Machine-learning estimates, not calculations

crystal & symmetry & case & theory & result \\
\hline
bixbyite In2O3 & Ia-3 & Be_In-Sc_In pair & surrogate HSE06 & energy lowering upon pairing, Be_In(0) + Sc_In(0) → Be_In–Sc_In(0) 0.18 eV \\
GaSb & F-43m & migration of interstitial Au, zinc-blende, charge +1 & estimated r2SCAN & migration barrier 0.35 eV \\